compound & method & remark & ideal work of separation [J/m2] \\
\hline
rutile-structured MgF$_{2}$(101) with a Co(0001) overlayer & ML-r2SCAN+rVV10 & this method failed a lab check & 0.6 \\
Sc-ended aluminium diboride-structured ScB$_{2}$(0001) with an Os(0001) overlayer & ML-r2SCAN+rVV10 & this method failed a lab check & 4.8 \\
V-ended 211 MAX-structured V$_{2}$AlC(0001) with a Zn(0001) overlayer & ML-r2SCAN+rVV10 & this method failed a lab check & 3.5 \\
Si$_{3}$N$_{4}$(10−10) (α-silicon nitride type) with a CuAu(101) overlayer & ML-r2SCAN+rVV10 & this method failed a lab check & 1.7 \\
rutile-structured ZnF$_{2}$(110) with a Mg(0001) overlayer & ML-r2SCAN+rVV10 & this method failed a lab check & 1.1 \\
Ga$_{2}$O$_{3}$(100) (β-gallia type) with a K(110) overlayer & ML-r2SCAN+rVV10 & this method failed a lab check & 0.6 \\
zircon-structured HfSiO$_{4}$(101) with an Os(0001) overlayer & ML-r2SCAN+rVV10 & this method failed a lab check & 1.3 \\
thortveitite-structured Y$_{2}$Si$_{2}$O$_{7}$(111) with a Na(110) overlayer & ML-r2SCAN+rVV10 & this method failed a lab check & 0.5 \\
Si-ended A15-structured V$_{3}$Si(111) with a Sr(111) overlayer & ML-r2SCAN+rVV10 & this method failed a lab check & 1.9 \\
Zr-ended aluminium diboride-structured ZrB$_{2}$(0001) with a Sn(100) overlayer & ML-r2SCAN+rVV10 & this method failed a lab check & 3.3 \\
Ni(111) on TaB(111) (CrB structure) & ML-r2SCAN+rVV10 & this method failed a lab check & 4.8 \\
B-type pentoxide-structured Nb$_{2}$O$_{5}$(111) with a CuZn(110) overlayer & ML-r2SCAN+rVV10 & this method failed a lab check & 0.7 \\
TaN(10−11) (ε-TaN type) with a Pt(001) overlayer & ML-r2SCAN+rVV10 & this method failed a lab check & 4.3 \\
wurtzite-structured BeO(11−20) with a CuAu(101) overlayer & ML-r2SCAN+rVV10 & this method failed a lab check & 0.6 \\
Pt(111) on Al-ended AlB2(10−14) (aluminium diboride structure) & ML-r2SCAN+rVV10 & this method failed a lab check & 4.1 \\
δ-MoN-structured MoN(10−11) with an AgMg(110) overlayer & ML-r2SCAN+rVV10 & this method failed a lab check & 2.3 \\
La-ended X1 oxyorthosilicate-structured La$_{2}$SiO$_{5}$(010) with a Ce(111) overlayer & ML-r2SCAN+rVV10 & this method failed a lab check & 1.3 \\
Ga$_{2}$O$_{3}$(010) (β-gallia type) with a Zn(0001) overlayer & ML-r2SCAN+rVV10 & this method failed a lab check & 1.2 \\
Hf-ended orthorhombic perovskite-structured SrHfO$_{3}$(101) with a Bi(0001) overlayer & ML-r2SCAN+rVV10 & this method failed a lab check & 0.5 \\
Nb(110) on Ni2Si(210) (Co2Si structure) & ML-r2SCAN+rVV10 & this method failed a lab check & 4.4 \\
Na(110) on ZnTiO3(0001) (ilmenite structure) & ML-r2SCAN+rVV10 & this method failed a lab check & 1.3 \\
V-ended aluminium diboride-structured VB$_{2}$(0001) with a Zn(0001) overlayer & ML-r2SCAN+rVV10 & this method failed a lab check & 3.6 \\
K2NiF4-structured Sr$_{2}$TiO$_{4}$(001) with a Zn(0001) overlayer & ML-r2SCAN+rVV10 & this method failed a lab check & 0.8 \\
anti-CdI2-structured Ta$_{2}$C(01−12) with a RuAl(110) overlayer & ML-r2SCAN+rVV10 & this method failed a lab check & 3.9 \\
B-ended rhombohedral MoB2-structured MoB$_{2}$(0001) with a Tl(0001) overlayer & ML-r2SCAN+rVV10 & this method failed a lab check & 1.5 \\
rock salt-structured NbC(110) with a CuAu(101) overlayer & ML-r2SCAN+rVV10 & this method failed a lab check & 3.0 \\
cuprite-structured Cu$_{2}$O(111) with a Nb(110) overlayer & ML-r2SCAN+rVV10 & this method failed a lab check & 3.7 \\
MnP-structured NiGe(011) with a Cr(110) overlayer & ML-r2SCAN+rVV10 & this method failed a lab check & 3.2 \\
thortveitite-structured Sc$_{2}$Si$_{2}$O$_{7}$(111) with a Cd(0001) overlayer & ML-r2SCAN+rVV10 & this method failed a lab check & 0.4 \\
Cu(001) on LiTaO3(10−10) (lithium niobate structure) & ML-r2SCAN+rVV10 & this method failed a lab check & 1.0 \\
tungsten carbide-structured MoC(10−10) with a Fe(110) overlayer & ML-r2SCAN+rVV10 & this method failed a lab check & 5.3 \\
rhombohedral trifluoride-structured AlF$_{3}$(11−20) with a NiAl(110) overlayer & ML-r2SCAN+rVV10 & this method failed a lab check & 0.3 \\